Machine-learning estimates, not calculations

At the ML-r2SCAN+rVV10 level, Ibam V6Si5(010) on C2/m NbTe2(10-1) shows a work of separation of 1.36 J/m².